Na₁₃Li [Cmcm] by ML-r²SCAN => bulk elastic modulus 9.0 GPa
Ag₂BeSiO₄ [Pca2₁], (010) slab, from the bulk band edges by ML-r²SCAN => ionization potential 5.92 eV
Cu₂PbGeS₄ [P1] by ML-r²SCAN => rigidity modulus 24.4 GPa
Mn₂Nb₆Ge₃C₂ [P3̄] by ML-r²SCAN (remark: without LO-TO splitting) => highest-frequency Γ mode without LO–TO splitting 680 cm⁻¹
CsSc3O5 [P21/m], (102) surface, from the bulk band edges by ML-HSE06 => ionization potential 5.71 eV
Al₃Cu in contact with ZrO₂ by ML-r²SCAN (remark: a learned potential made the glass; this method failed a lab check) => effective gate work function φm,eff 3.62 eV
InTaO₄(010)–V(110) interface by ML-r2SCAN+rVV10 with HSE06 band edges => n-SBH 1.08 eV
Mg₂SnSiAs₄ [I4̄], missing As atom (v_{As}) by ML-HSE06 (remark: further charges may be stable) => (+1/0) donor level above the valence band 0.79 eV